A machine-learned model estimated all of the following values to approximate the stated functional; they are not calculations or measurements. Some random noise has been added.

Using surrogate HSE06, we find that the defect-pair binding energy (all species neutral, positive for attraction) for a defect pair in GaN (P63mc) with substitutional Ag on the Ga site next to substitutional Ru on the Ga site is 1.22 eV.
In surrogate HSE06, the binding energy (separated minus paired, all defects neutral) associated with the nearest-neighbour pair of substitutional Y on the Ti site and As substituting for O in SrTiO3 is 0.4 eV.
Turning to Sb on the Ge sublattice at the Ni3Ge/Ge(111) interface (remark: an idealized interface), the surrogate r2SCAN dopant segregation energy (best interface site relative to the semiconductor interior, negative if the interface is preferred) amounts to -1.1 eV.
In the surrogate r2SCAN+rVV10 description of NiAl(110) in contact with aluminium diboride-type YB2(10-11) across an interface containing Cl at 4.2 atoms per nm² (remark: this method has passed no lab check, and failed one on pairs that react), the relaxed separation energy per unit area is about 0.3 J/m².
